Estimates for ideal, clean interfaces

{"formula": "PdCu3 (110) with a Mn5Ge3 (10-10) overlayer", "xc": "ML-r²SCAN+rVV10", "work of separation [J/m²]": 2.9}
{"formula": "In (001) with a TaN (10-10) (P-6m2) overlayer", "xc": "ML-r²SCAN+rVV10", "work of separation [J/m²]": 1.1}
{"formula": "K2S (111) with a LuMg (110) overlayer", "xc": "ML-r²SCAN+rVV10", "remark": "this method failed a lab check: work of separation", "work of separation [J/m²]": 0.4}
{"formula": "Mg3Sb2 (10-11) with a NbAs (001) overlayer", "xc": "ML-r²SCAN+rVV10", "remark": "this method failed a lab check: work of separation", "work of separation [J/m²]": 2.3}
{"formula": "P63/mmc NbSe2(0001) on R32 Ni3Se2(10-11)", "xc": "ML-r²SCAN+rVV10", "work of separation [J/m²]": 0.7}
{"formula": "Sr3Sn2O7 (100) with an AlAs (110) overlayer", "xc": "ML-r²SCAN+rVV10", "work of separation [J/m²]": 0.7}
{"formula": "Pd7Se4 (100) with an Y3Ge4 (001) overlayer", "xc": "ML-r²SCAN+rVV10", "work of separation [J/m²]": 3}
{"formula": "RbLuS2 (0001) with a Na2O (111) overlayer", "xc": "ML-r²SCAN+rVV10", "work of separation [J/m²]": 0.5}
{"formula": "Im-3m W(100) on P63/mmc BaAgP(10-10)", "xc": "ML-r²SCAN+rVV10", "remark": "this method failed a lab check: work of separation", "work of separation [J/m²]": 1.8}
{"formula": "Fm-3m Ag(111) on Fm-3m ThGe(100)", "xc": "ML-r²SCAN+rVV10", "work of separation [J/m²]": 1.8}
{"formula": "GaF3 (01-12) with an YIr2 (111) overlayer", "xc": "ML-r²SCAN+rVV10", "remark": "this method failed a lab check: work of separation", "work of separation [J/m²]": 2.4}
{"formula": "GaSb (110) with a Ca2AsI (0001) overlayer", "xc": "ML-r²SCAN+rVV10", "work of separation [J/m²]": 0.2}
{"formula": "AgAlSe2 (110) with a Fe2B (211) overlayer", "xc": "ML-r²SCAN+rVV10", "remark": "this method failed a lab check: work of separation", "work of separation [J/m²]": 1.4}
{"formula": "InI (001) with a V5Si3 (101) overlayer", "xc": "ML-r²SCAN+rVV10", "remark": "this method failed a lab check: work of separation", "work of separation [J/m²]": 1.4}
{"formula": "Hf3Al3C5 (0001) with an Ag (111) overlayer", "xc": "ML-r²SCAN+rVV10", "work of separation [J/m²]": 2.6}
{"formula": "Nb3Si2 (110) with a Hf (0001) overlayer", "xc": "ML-r²SCAN+rVV10", "work of separation [J/m²]": 4.2}
{"formula": "Ta2Ni (211) with a MoSi2 (001) overlayer", "xc": "ML-r²SCAN+rVV10", "work of separation [J/m²]": 4.4}
{"formula": "Fm-3m Th(111) on P63/mmc Ti(10-11)", "xc": "ML-r²SCAN+rVV10", "work of separation [J/m²]": 2.9}
{"formula": "Pd3Sn (111) with a Ti6O (0001) overlayer", "xc": "ML-r²SCAN+rVV10", "work of separation [J/m²]": 4.6}
{"formula": "NiTe2 (0001) with a Sb2Te (0001) overlayer", "xc": "ML-r²SCAN+rVV10", "work of separation [J/m²]": 0.4}
{"formula": "N-terminated Ta2N (−12−11) with an AgMg (110) overlayer", "xc": "ML-r²SCAN+rVV10", "remark": "this method has passed no lab check, and failed one on pairs that react", "work of separation [J/m²]": 2}
{"formula": "Ir2Si (100) with a Pd20Te7 (01-12) overlayer", "xc": "ML-r²SCAN+rVV10", "work of separation [J/m²]": 3.3}
{"formula": "Mo3Te4 (01-12) with a HfB12 (110) overlayer", "xc": "ML-r²SCAN+rVV10", "work of separation [J/m²]": 1.4}
{"formula": "α-W (110) with a Pd3S (001) overlayer", "xc": "ML-r²SCAN+rVV10", "work of separation [J/m²]": 3.9}